Estimates, from a fitted model

# ML-estimated direct gap [eV]; ML-estimated band gap [eV]; ML-estimated Debye temperature Θ_D [kelvin]
AsN is 3.2 2.1 355
trigonal Ca3Mn2WO9 (P-3m1) is 1.7 1.4 487
orthorhombic BaErAgSe3 (Cmcm) is 2.4 2.1 210
KGe2CuSe5 is 1.8 1.7 183
Bi1.08Fe0.92O3 is 2.2 2.1 300
tetragonal Zr0.86Ba0.14O2 (P42/nmc) is 5.4 5.1 506
LaO0.6Se0.4I is 3.6 3.7 169
Ge0.98Si0.02 is 1.0 0.74 367
KYSe2 is 3.8 3.3 256
SnS0.6Se0.4 is 1.1 1.0 205
Bi2PbSe2Br4 is 1.7 1.5 132
Sn0.855Fe0.095Se is 0.67 0.66 192
Sm3BN4 is 1.8 2.1 395
Ta0.5Te0.48Br0.5O1.52 is 2.8 2.6 230
ILuSe is 3.3 3.0 152
Cd0.7Cu0.3S is 1.8 1.6 237